Neural-network predictions for real and hypothetical materials (not first-principles results):

Calculations on Mg(0001) deposited on SnO2(100) with ML-r2SCAN+rVV10 with HSE06 band edges yield an n-SBH of -0.72 eV. With ML-r2SCAN+rVV10 with HSE06 band edges, we obtain for Ru(0001) deposited on CaF2(111) an n-SBH of 3.82 eV. Calculations on Ni(001) deposited on Sc2Si2O7(110) with ML-r2SCAN+rVV10 with HSE06 band edges yield an n-SBH of 2.00 eV. With ML-r2SCAN+rVV10 with HSE06 band edges, we obtain for Cd(0001) deposited on Bi2O3(010) an n-SBH of 1.03 eV. Calculations on Sb(0001) on LiF(110) (rock salt structure) with ML-r2SCAN+rVV10 with HSE06 band edges yield an n-SBH of 6.35 eV. Calculations on Rh(111) deposited on baddeleyite-type ZrO2(111) with ML-r2SCAN+rVV10 with HSE06 band edges yield an n-SBH of 1.85 eV. Calculations on Hf(0001) deposited on corundum-type In2O3(01−12) with ML-r2SCAN+rVV10 with HSE06 band edges yield an n-SBH of -0.60 eV. With ML-r2SCAN+rVV10 with HSE06 band edges, we obtain for Pt(111) deposited on TeO2(101) an n-SBH of 2.10 eV. Calculations on W(110) deposited on ZrO2-ended BaZrO3(001) with ML-r2SCAN+rVV10 with HSE06 band edges yield an n-SBH of 1.20 eV. With ML-r2SCAN+rVV10 with HSE06 band edges, we obtain for Rh(001) deposited on LiF(001) an n-SBH of 6.41 eV. With ML-r2SCAN+rVV10 with HSE06 band edges, we obtain for Pd(111) on HfO2(210) (polar orthorhombic hafnia structure) an n-SBH of 3.38 eV. With ML-r2SCAN+rVV10 with HSE06 band edges, we obtain for In(101) deposited on Si2N2O(010) an n-SBH of 4.16 eV.